Estimates for ideal, clean interfaces

Q: What does estimated r2SCAN+rVV10 give for HfN (100) deposited on CdZnTe₂ (001) [zincblende (100)] (remark: this method failed a lab check: work of separation)?
A: The work of separation is 1.23 J/m².